Estimated by a model fitted to DFT

β-Ga2O3, Fe substituting for Ga with the Mn-on-Ga substitution as its nearest neighbour / ML-predicted HSE06 (remark: shallow levels aren't counted) / +2/+1 thermodynamic level (from VBM): 0.47 eV
HfO2 (Pca21), Lu on Hf's site next to Si on Hf's site / ML-HSE06 (remark: shallow levels aren't counted) / +2/+1 level relative to the VBM: 0.42 eV
wurtzite GaN, nearest-neighbour pair of a single Sc atom replacing Ga and substitutional Na on the Ga site / ML-HSE06 (remark: shallow levels aren't counted) / position of the -1/-2 level above the VBM: 1.12 eV
A-La2O3, complex of substitutional calcium on the lanthanum sublattice and a vacancy on the oxygen site / estimated HSE06 (remark: shallow levels aren't counted) / ε(0/-1) − E_V: 4.4 eV
monoclinic ZrO2, Cr interstitial as a nearest neighbour of Ca substituting for Zr / estimated HSE06 (remark: shallow levels aren't counted) / transition level above valence band (+3/+1): 0.58 eV
θ-Al2O3, K_Al-F_i pair / estimated HSE06 (remark: shallow levels aren't counted) / thermodynamic +1/0 level above the valence band: 0.81 eV
bixbyite Sc2O3, single Mg atom replacing Sc next to the B_Sc substitutional defect / surrogate HSE06 (remark: shallow levels aren't counted) / transition level above valence band (0/-1): 1.11 eV
β-Si3N4, nearest-neighbor pair of Zr on the Si site and Mg replacing a Si atom / surrogate HSE06 (remark: shallow levels aren't counted) / ε(+1/0) − E_V: 0.16 eV
α-quartz SiO2, 1NN complex of interstitial Fe with Be substituting for Si / ML-predicted HSE06 (remark: shallow levels aren't counted) / +2/+1 level, VBM-referenced: 0.19 eV
3C-SiC, substitutional Cl on the C site next to one F atom in an interstitial position / ML-predicted HSE06 (remark: shallow levels aren't counted) / transition level above valence band (+1/0): 2.08 eV
diamond cubic Si (Fd-3m), Ag on Si's site next to interstitial Fe / ML-HSE06 (remark: shallow levels aren't counted) / ε(0/-1) above the valence band maximum: 0.71 eV
cubic GaAs, Hf_Ga-S_As complex / surrogate HSE06 (remark: shallow levels aren't counted) / thermodynamic +2/0 level above the valence band: 1.04 eV
α-quartz GeO2 (P3121), nearest-neighbour pair of P occupying one O site and a single C atom replacing O / ML-estimated HSE06 (remark: shallow levels aren't counted) / 0/-1 thermodynamic level (from VBM): 4.1 eV
hafnon, HfSiO4, Sc_Si-V_Si pair / surrogate HSE06 (remark: shallow levels aren't counted) / location of ε(0/-1) above the valence band edge: 1.45 eV
HfZrO4 (Pc), B substituting for Hf paired with an empty Zr lattice site at nearest-neighbour distance, an ordered alloy / ML-estimated HSE06 (remark: shallow levels aren't counted) / transition level above valence band (-1/-2): 1.79 eV
cassiterite (SnO2), Mg on Sn's site next to interstitial O / ML-estimated HSE06 (remark: shallow levels aren't counted) / thermodynamic +1/0 level above the valence band: 0.62 eV